These calculated values have been blurred a little, so none is exact

Crystal	Symmetry	Case	Functional	Remark	Result
HfZrO4	Pc	Ta on Hf's site next to interstitial H, an ordered alloy	approximate HSE06	-	charge transition level (0/-1) below the conduction band minimum 0.93 eV
m-HfO2	-	H interstitial beside a Hf vacancy	approximate HSE06	the host may rearrange around v_Hf–H_i(+1); the host may rearrange around v_Hf–H_i(0)	transition level below conduction band (+1/0) 4.65 eV
quartz (SiO2)	P3221	B_Si-Sn_Si pair	approximate HSE06	-	ε(0/-1) measured down from the conduction band edge 5.83 eV